Estimated by a model fitted to DFT

- beta-Si3N4 in P63/m, C on Si's site next to interstitial C: ML-predicted HSE06 hybrid DFT (remark: shallow levels aren't counted) E(+/2+) - E_VBM 1.4 eV
- rhombohedral LAO in No. 167, Sc-for-Al substitution neighboring a C-for-O substitution: surrogate HSE06 hybrid DFT (remark: shallow levels aren't counted) E(2−/−) - E_VBM 3.5 eV